Estimated by a model fitted to DFT

| formula | method | remark | work of separation [J m-2] |
|---|---|---|---|
| Re (0001) bonded to NaCl (001) (rock salt structure) | ML-estimated r2SCAN+rVV10 | this method failed a lab check: a work of adhesion's change between two substrates | 0.37 |
| tetragonal TaO₂ (101)/hexagonal Na₃As (0001) stack | ML-estimated r2SCAN+rVV10 | this method failed a lab check: work of separation | 0.64 |
| Fm-3m Pt(100) on I4/mmm In(110) | ML-estimated r2SCAN+rVV10 | - | 3.83 |
| hexagonal MgB₂ (0001)/perovskite YScO₃ (100) stack | ML-estimated r2SCAN+rVV10 | this method failed a lab check: work of separation | 2.1 |
| tetragonal Zr₅Te₄ (100)/γ-Sr₂GeSe₄ (010) stack | ML-estimated r2SCAN+rVV10 | this method failed a lab check: work of separation | 0.61 |
| oP₁₀-CrB₄ (101)/cubic ZrIr₃ (100) stack | ML-estimated r2SCAN+rVV10 | - | 5.09 |
| cubic SrCl₂ (111)/zinc-blende AlSb (111)A stack | ML-estimated r2SCAN+rVV10 | - | 0.3 |
| P63/mmc Cd(0001) on P63/mmc WS2(0001) | ML-estimated r2SCAN+rVV10 | this method failed a lab check: work of separation | 0.4 |